Machine-learning estimates, not calculations

rutile SnO2 (space group P42/mnm), B on Sn's site next to Nb on Sn's site / ML-estimated HSE / binding energy (positive means attraction) for neutral pair from neutral constituents: 2.67 eV
bixbyite indium oxide, defect pair of a germanium dopant on an indium site and a selenium dopant on an oxygen site (Ge_In–Se_O) / estimated HSE (remark: shallow levels aren't counted) / ε(+5/+7) − E_v: 0.24 eV
4H-silicon carbide (space group P63mc), defect pair of a germanium dopant on a carbon site and antisite silicon on the carbon sublattice (Ge_C–Si_C) / ML-HSE (remark: shallow levels aren't counted) / ε(+1/+2) − E_v: 0.65 eV
rock-salt tantalum carbide, vacancy-assisted diffusion of substitutional tellurium on carbon sites / ML-r²SCAN / migration barrier: 4.48 eV
c-silicon, defect pair of a substitutional gold impurity and cobalt in an interstitial position (Au_Si–Co_i) / ML-HSE / binding energy (positive means attraction) for neutral pair from neutral constituents: 1.45 eV
β-silicon nitride, diffusion of interstitial zirconium, 4+ charge state / ML-r²SCAN / migration barrier: 0.68 eV
wurtzite gallium nitride, diffusion of interstitial tantalum, neutral charge state / ML-estimated r²SCAN / migration barrier: 1.44 eV
beta-Ga2O3 (space group C2/m), As on Ga's site next to interstitial Cr / ML-predicted HSE / binding energy (positive means attraction) for E_F at the CBM: 0.71 eV
baddeleyite-type hafnium oxide, defect pair of a silicon dopant on a hafnium site and cobalt in an interstitial position (Si_Hf–Co_i) / estimated HSE / binding energy (positive means attraction) for (Si_Hf–Co_i)⁺¹ from Si_Hf⁰ + Co_i⁺¹: 1.09 eV
wurtzite aluminum nitride, defect pair of an iron dopant on an aluminum site and a germanium dopant on an aluminum site (Fe_Al–Ge_Al) / estimated HSE / binding energy (positive means attraction) for E_F at the VBM: -0.42 eV
zinc-blende gallium arsenide (space group F-43m), defect pair of a cadmium dopant on a gallium site and a rhenium dopant on a gallium site (Cd_Ga–Re_Ga) / ML-estimated HSE / binding energy (positive means attraction) for (Cd_Ga–Re_Ga)⁺¹ from Cd_Ga⁻¹ + Re_Ga⁺²: 0.58 eV
molybdenite (molybdenum disulfide) (space group P63/mmc), defect pair of a beryllium dopant on a molybdenum site and a titanium dopant on a molybdenum site (Be_Mo–Ti_Mo) / ML-estimated HSE (remark: shallow levels aren't counted) / ε(-1/0) − E_v: 0.03 eV